Estimates for ideal, clean interfaces

At the ML-predicted r²SCAN+rVV10 level, Pa-3 PdSb2(111) on Cmce KO(111) (remark: this method failed a lab check: work of separation) shows a work of separation (WoS) of 0.59 J m⁻².

According to ML-predicted r²SCAN+rVV10, I-4 Zr3Te(110) on P63/mmc Mg(0001) has a work of separation (WoS) of 2.33 J m⁻².

According to ML-predicted r²SCAN+rVV10, fluorite-type dysprosium dihydride (111) on tetragonal Cu2CdSiTe4(103) (remark: this method failed a lab check: work of separation) has a work of separation (WoS) of 1.19 J m⁻².

At the ML-predicted r²SCAN+rVV10 level, cubic YIr2(100) on tetragonal NbRu(111) shows a work of separation (WoS) of 4.63 J m⁻².

According to ML-predicted r²SCAN+rVV10, Pnma HfSi(110) on Pm-3m CoAl(110) has a work of separation (WoS) of 3.14 J m⁻².

At the ML-predicted r²SCAN+rVV10 level, R-3c Ti2O3(11-20) on R-3c Ba3W2O9(11-20) (remark: this method failed a lab check: work of separation) shows a work of separation (WoS) of 1.03 J m⁻².

According to ML-predicted r²SCAN+rVV10, Im-3m Fe(110) on C2/m NiPS3(001) (remark: this method failed a lab check: work of separation) has a work of separation (WoS) of 2.09 J m⁻².

According to ML-predicted r²SCAN+rVV10, P63/mmc Hf(10-11) on C2/c ZnSiO3(010) (remark: this method failed a lab check: work of separation) has a work of separation (WoS) of 2.47 J m⁻².

According to ML-predicted r²SCAN+rVV10, orthorhombic YGe(111) on trigonal SrZn2P2(0001) (remark: this method failed a lab check: work of separation) has a work of separation (WoS) of 1.38 J m⁻².

At the ML-predicted r²SCAN+rVV10 level, F-43m CuI(100) on I-42d AgGaS2(101) shows a work of separation (WoS) of 0.48 J m⁻².

At the ML-predicted r²SCAN+rVV10 level, tetragonal tungsten trioxide (001) on cubic calcium oxide (100) shows a work of separation (WoS) of 0.39 J m⁻².

At the ML-predicted r²SCAN+rVV10 level, titanium disilicide (010) [Fddd] on cubic FeNi3(111) shows a work of separation (WoS) of 4.15 J m⁻².

According to ML-predicted r²SCAN+rVV10, P63/mmc Ti2InN(0001) on P4/mmm CoPt(001) has a work of separation (WoS) of 5.79 J m⁻².

At the ML-predicted r²SCAN+rVV10 level, CaF2-type nickel disilicide (111) on orthorhombic YCuS2(001) (remark: this method failed a lab check: work of separation) shows a work of separation (WoS) of 0.73 J m⁻².

According to ML-predicted r²SCAN+rVV10, the CuAu(101)/Ti-terminated 211 MAX-type Ti2AlN(0001) interface (remark: this method has passed no lab check, and failed one on pairs that react) has an interfacial cleavage energy of 4.33 J m⁻².

According to ML-predicted r²SCAN+rVV10, orthorhombic copper germanide (001) on tetragonal Ta3B2(111) has a work of separation (WoS) of 3.94 J m⁻².